Estimates, from a fitted model

Columns: ML-estimated resistivity [μΩ cm]; ML-estimated volume per atom [Å³ per atom]; ML-estimated polycrystalline bulk modulus [GPa]; ML-estimated Debye temperature [K]; ML-estimated thermal conductivity [W/(m K)]
DyPt3Si: 80 16.96 168 253 10.4
cerium niobium antimonide CeNbSb3: 120 25.5 83 219 4.72
intermetallic Sr(ZnCu)2 (I4/mmm, no. 139): 14 19.37 57 242 53
Rh2HoB2C: 56 12.09 208 352 21.2
HoAgAl3: 22 19.12 88 365 37.0
intermetallic La(Sn3Ru)4: 180 22.1 97 258 2.83
Ba0.92Ni4Sb9.9Sn2.1: 73 23.6 77 253 11.5
manganese iron boride Mn0.98Fe0.02B2: 56 7.90 172 833 43.0
Cu2Co: 7.3 11.56 148 365 105
NdGePt: 170 21.2 137 237 6.2
DySi2Pt4: 100 16.15 197 267 8.7
thallium germanide Tl0.75Ge0.25: 42 26.8 37.0 93.2 18.2
lithium platinum nitride Li5Pt3N3: 54 12.29 89 312 19.4
Gd2Ge2Sn: 90 23.0 71 239 9.6
lithium cadmium silicide Li2CdSi: 130 16.79 44.8 345 2.45
indium selenide In3Se4: 190 25.9 39.4 178 3.66